Estimates, from a fitted model

pretty sure the ML-estimated hardness of DyCr$_{3}$Ni$_{3}$PtN$_{2}$ is 4.87 GPa